Machine-learning estimates, not calculations

Within surrogate HSE06, a Cu_Sn substitution paired with a vacancy on the oxygen site in rutile SnO2 in P42/mnm is found to have a neutral complex dissociation energy of 5.28 eV.

A complex of P substituting for O and the Sr vacancy in antiferrodistortive SrTiO3 was studied in surrogate HSE06 (remark: shallow levels aren't counted), where its location of ε(+1/-1) above the valence band edge equals 2.23 eV.

Within estimated HSE06, the nearest-neighbour pair of the Be_Zr substitutional defect and the F_i defect in HfZrO4 in Pc (an ordered alloy) is found to have a neutral complex dissociation energy of 0.85 eV.

The Na interstitial and P on the Si sublattice side by side in β-Si3N4 was studied in estimated HSE06, where its binding energy (attraction positive) for P_Si(-1) + Na_i(-1) → P_Si–Na_i(-2) equals 2.52 eV.